These calculated values have been blurred a little, so none is exact

| Compound | Symmetry | System | Functional | Remark | Result |
|---|---|---|---|---|---|
| YF3 | Pnma | +2 state of Mo(i), orthorhombic, unpaired electrons: 2 | approximate HSE06 | - | migration barrier (along [0 1 0]) 1.48 eV |
| SiGe, ordered as zinc blende (the real alloy is random) | - | extra, interstitial fluorine atom | approximate HSE06 | F_i(+1) can rearrange into a lower defect; F_i can rearrange into a lower defect | ε(+1/-1) − E_V 0.34 eV |
| h-BN | - | Be on B's site next to N on B's site | approximate HSE06 | - | transition level for 0/-1 relative to the VBM 3.17 eV |
| 4H-SiC | - | vanadium atom occupying a Si lattice site next to a Cl atom occupying a C lattice site | approximate DFT-HSE06 | - | pair binding energy ((Cl(C)–vanadium(Si))^2+ formed from Cl(C)^2+ + vanadium(Si)^0, positive if bound) 2.81 eV |
| HfO2 | - | As atom at an interstitial site in the -1 charge state, polar orthorhombic | approximate r2SCAN | - | diffusion barrier (along [1 0 0]) 0.39 eV |
| wurtzite GaN | - | Fe on Ga's site next to S on N's site | approximate HSE06 | - | binding energy of the 0 complex 0.85 eV |
| HfZrO4 | Pc | nearest-neighbor pair of N at an O site and Mg on the Hf site, an ordered alloy | approximate HSE06 | the host may rearrange around Mg_Hf–N_O(0); the host may rearrange around Mg_Hf(0) | E_B (neutral) 2.78 eV |
| anatase TiO2 | - | nearest-neighbor pair of a Nb_Ti substitution and a F_O substitution | approximate HSE06 | - | binding energy (positive if they attract) (F_O(+1) + Nb_Ti(+1) → F_O–Nb_Ti(+2)) -0.63 eV |